| formula | space group | method | refractive index at 589 nm |
|---|---|---|---|
| NaFe(SO₄)Cl | C2/c | ML-r²SCAN+U shifted to the HSE06 gap | 1.66 |
| RbMgPuO4 | Cmcm | ML-r²SCAN shifted to the HSE06 gap | 2.00 |
| Na₂SnP₂ | Ibam | ML-r²SCAN+rVV10 shifted to the HSE06 gap | 3.11 |
| BaGa2Si2O8 | C2/c | ML-r²SCAN shifted to the HSE06 gap | 1.62 |
| GdPS₄ | P2₁/c | ML-r²SCAN+rVV10 shifted to the HSE06 gap | 2.46 |
| Cu₂CdGeSe₂S₂ | C2 | ML-r²SCAN shifted to the HSE06 gap | 3.18 |
| Na₄CeO₄ | Cmcm | ML-r²SCAN shifted to the HSE06 gap | 1.82 |
| LiRhSe₂ | P3̄m1 | ML-r²SCAN shifted to the HSE06 gap | 4.61 |
| K8YNb2FeTe4O24 | P1 | ML-r²SCAN+U shifted to the HSE06 gap | 1.95 |
| LaVS₄ | P1̄ | ML-r²SCAN+rVV10 shifted to the HSE06 gap | 2.96 |
| RbNiAsO4 | R-3 | ML-r²SCAN+U shifted to the HSE06 gap | 1.75 |
| SbBi₃Se₆ | P2₁/m | ML-r²SCAN+rVV10 shifted to the HSE06 gap | 5.08 |
| Ba2LaAgTi4O12 | Amm2 | ML-r²SCAN shifted to the HSE06 gap | 2.31 |
| SrBVO₅ | C2/c | ML-r²SCAN shifted to the HSE06 gap | 2.09 |
| LiMg₂OsH₇ | P6₃/mmc | ML-r²SCAN shifted to the HSE06 gap | 2.04 |
| SrBaZnAsP | Cmc2₁ | ML-r²SCAN shifted to the HSE06 gap | 3.52 |